# Learned estimates of DFT results for materials that may not exist

[ML-DFT (r2SCAN)] Zr5ScBi2C4 (zirconium scandium bismuth carbide) [C2/c]: T_lum (film thickness 10 nm) = 30.6 %
[ML-DFT (r2SCAN)] La3Ag2Al7 [R-3m]: T_lum (film thickness 10 nm) = 15.9 %
[ML-DFT (r2SCAN)] Zr7Cr2Bi2 intermetallic [Imm2]: T_lum (film thickness 10 nm) = 24.0 %
[ML-DFT (r2SCAN)] Y4Al3Si (yttrium aluminum silicide) [Pmm2]: T_lum (film thickness 10 nm) = 35.3 %
[ML-DFT (r2SCAN)] CaHf4Ag3 [P4/mmm]: T_lum (film thickness 10 nm) = 27.7 %
[ML-r²SCAN+rVV10] GaCsBi2 intermetallic [P4/mmm]: T_lum (film thickness 10 nm) = 33.4 %
[ML-DFT (r2SCAN)] Ca2LaAg9 intermetallic [P4/mmm]: T_lum (film thickness 10 nm) = 39.2 %
[ML-DFT (r2SCAN)] YIn3Au2 [C2/m]: T_lum (film thickness 10 nm) = 17.0 %
[ML-r²SCAN+U] PdTiO2 [P-3m1]: T_lum (film thickness 10 nm) = 53.5 %
[ML-DFT (r2SCAN)] Zr6CoIr5 intermetallic [P2/m]: T_lum (film thickness 10 nm) = 27.9 %
[ML-DFT (r2SCAN)] Ba2Ag4Zn3In [P-4m2]: T_lum (film thickness 10 nm) = 31.5 %
[ML-DFT (r2SCAN)] Mn2PtN (manganese platinum nitride) [R-3m]: T_lum (film thickness 10 nm) = 22.9 %
[ML-DFT (r2SCAN)] Ca2Pt3HfSb4 (calcium platinum hafnium antimonide) [P-4m2]: T_lum (film thickness 10 nm) = 29.7 %
[ML-DFT (r2SCAN)] SbIrPt2 [P4mm]: T_lum (film thickness 10 nm) = 15.8 %
[ML-DFT (r2SCAN)] Mn2ZnIn [P4/mmm]: T_lum (film thickness 10 nm) = 27.7 %
[ML-DFT (r2SCAN)] Mg4Fe2IrCr intermetallic [P-6m2]: T_lum (film thickness 10 nm) = 22.7 %
[ML-DFT (r2SCAN)] BaSb2Si2 [P4/nmm]: T_lum (film thickness 10 nm) = 23.5 %
[ML-DFT (r2SCAN)] SrLaCu2F2 [Pbcn]: T_lum (film thickness 10 nm) = 50.1 %
[ML-DFT (r2SCAN)] HfPd2PtB (hafnium palladium platinum boride) [P4/mmm]: T_lum (film thickness 10 nm) = 23.7 %
[ML-DFT (r2SCAN)] MoPt6Sc intermetallic [P4/mmm]: T_lum (film thickness 10 nm) = 10.5 %
[ML-DFT (r2SCAN)] YIr2Ru5B2 (yttrium iridium ruthenium boride) [P4/mbm]: T_lum (film thickness 10 nm) = 19.1 %
[ML-DFT (r2SCAN)] Ba2PdPt intermetallic [P-3m1]: T_lum (film thickness 10 nm) = 41.8 %
[ML-DFT (r2SCAN)] Pd3InSr2 [Cmcm]: T_lum (film thickness 10 nm) = 40.4 %
[ML-DFT (r2SCAN)] NbMnB3 (niobium manganese boride) [Cmcm]: T_lum (film thickness 10 nm) = 19.9 %
[ML-DFT (r2SCAN)] CaLu3InSi3C [C2/m]: T_lum (film thickness 10 nm) = 24.5 %
[ML-DFT (r2SCAN)] HfZrRh2Cu2In2 [P-4m2]: T_lum (film thickness 10 nm) = 31.4 %
[ML-DFT (r2SCAN)] Mg2Pd intermetallic [Pnma]: T_lum (film thickness 10 nm) = 38.5 %
[ML-DFT (r2SCAN)] Ca2AuIn2P3 [P63/mmc]: T_lum (film thickness 10 nm) = 37.5 %
[ML-DFT (r2SCAN)] La8Ge5Bi [I-4]: T_lum (film thickness 10 nm) = 31.3 %
[ML-DFT (r2SCAN)] PtGa2Sn2 intermetallic [Cmcm]: T_lum (film thickness 10 nm) = 13.2 %
[ML-DFT (r2SCAN)] MoMnPt2 [R-3]: T_lum (film thickness 10 nm) = 12.6 %
[ML-DFT (r2SCAN)] YMgSb2Pd28 [I4/mmm]: T_lum (film thickness 10 nm) = 24.2 %